{"compound": "HfVRh6", "space_group": "P4/mmm", "method": "ML-r2SCAN meta-GGA", "formation energy [eV per atom]": -0.59}
{"compound": "K4Hf3ZrMn2Se12", "space_group": "Pc", "method": "ML-r2SCAN+rVV10", "formation energy [eV per atom]": -1.48}
{"compound": "PbMg3Se4", "space_group": "Pm", "system": "neutral Se-site vacancy (VSe), Se-rich conditions", "method": "ML-r2SCAN+rVV10", "formation energy [eV]": 3.17}
{"compound": "Y2InGa3O9", "space_group": "P-1", "method": "ML-r2SCAN meta-GGA", "mean electron effective mass [electron masses]": 0.37}